Machine-learning estimates, not calculations

I41/amd Sn(101) on C2/m MgV2O6(001) by surrogate r2SCAN+rVV10 (remark: this method failed a lab check: work of separation) → work of separation per unit area 0.42 J/m2
ThO₂(110) covered by CuPd(110) by surrogate r2SCAN+rVV10 (remark: this method failed a lab check: a work of adhesion's change between two substrates) → interface separation energy 1.41 J/m2
Ta-terminated Ta₂N(0001) covered by V(110) by surrogate r2SCAN+rVV10 (remark: this method has passed no lab check, and failed one on pairs that react) → interface separation energy 5.64 J/m2
Fd-3m LaNi2(111) on Pnma Fe3C(010) by surrogate r2SCAN+rVV10 → work of separation per unit area 2.9 J/m2
Pm-3m K3OI(110) on Cmce P(010) by surrogate r2SCAN+rVV10 → work of separation per unit area 0.28 J/m2
LaRh₂(100) grown on Pd₇Se₂(101̄) by surrogate r2SCAN+rVV10 → work of separation per unit area 3.49 J/m2
SrPd₅(101̄0) grown on CuAu₃(110) by surrogate r2SCAN+rVV10 → work of separation per unit area 2.98 J/m2
Pnma LaLuO3(100) on Fd-3m ZnAl2O4(110) by surrogate r2SCAN+rVV10 → work of separation per unit area 2.84 J/m2